## Ca2GaSnN (space group P21/m), (012) surface
ML-r²SCAN results
E_vac − EF: 3.47 eV

## CaRh2Ga2 (space group P4/mbm), (111) surface
ML-r²SCAN results
E_vac − EF: 3.74 eV

## ThMoC2(011) surface (space group #62)
ML-r²SCAN results
E_vac − EF: 2.24 eV

## Hf3Ge(201) surface (space group #86)
ML-r2SCAN+rVV10 results
E_vac − EF: 3.85 eV

## Co4Si5(301) surface (space group #139)
ML-r²SCAN results
E_vac − EF: 4.95 eV

## Ti2MnFe(211) surface (space group #123)
ML-r²SCAN results
E_vac − EF: 3.70 eV

## Ni3CuH(211) surface (space group #221)
ML-r²SCAN results
E_vac − EF: 4.64 eV

## Co4CuRh3Se16 (space group Pmm2), (110) surface
ML-r²SCAN results
E_vac − EF: 5.26 eV